Estimates from a network trained on simulations for materials that may not exist

According to ML-HSE06 hybrid DFT, a substitutional Mg impurity at the Sr site in layered perovskite strontium pyroniobate (space group Cmc2_1) (remark: further charges may be stable) has a transition level above valence band (0/-1) of 4.2 eV.